Machine-learning estimates, not calculations

diamond-cubic Ge (Fd-3m), As_Ge-Ni_Ge complex by surrogate HSE06 => binding energy (positive if they attract) (As_Ge(+1) + Ni_Ge(-2) → As_Ge–Ni_Ge(-1)) 0.84 eV
alpha-quartz SiO2 (P3221), Na at an interstitial site and the O monovacancy on neighbouring sites by ML-HSE06 => association energy for v_O(0) + Na_i(-1) → v_O–Na_i(-1) 0.97 eV
quartz-type GeO2, Ge vacancy as a nearest neighbour of the Mo-on-Ge substitution by surrogate HSE06 (remark: shallow levels aren't counted) => ε(-1/-2) referenced to the valence band edge 3.88 eV
α-Al2O3 (R-3c), In on Al's site next to interstitial Cr by ML-estimated HSE06 (remark: shallow levels aren't counted) => transition level below conduction band (0/-1) 1.11 eV
tetragonal SrTiO3, nearest-neighbor pair of Se replacing an O atom and a Ge_Ti substitution by surrogate HSE06 => complex binding energy, Ge_Ti(0) + Se_O(+6) → Ge_Ti–Se_O(+6) 0.35 eV
monoclinic HfO2, interstitial Ni atom paired with the V_O defect at nearest-neighbour distance by surrogate HSE06 (remark: shallow levels aren't counted) => transition level below conduction band (+3/+2) 3.47 eV
rutile SnO2 (P42/mnm), O on Sn's site next to interstitial Ni by surrogate HSE06 => energy lowering upon pairing, O_Sn(0) + Ni_i(+1) → O_Sn–Ni_i(+1) 2.31 eV
4H-SiC, one Ba atom in place of a host Si atom as a nearest neighbour of the Al-on-Si substitution by ML-estimated HSE06 => binding energy with the Fermi level at mid-gap 0.16 eV